Estimated by a model fitted to DFT

ML-r2SCAN+rVV10 gives LuRh2 (110) (Fd-3m) covered by AuZn (110) (Pm-3m) a W_sep of 3.26 J/m².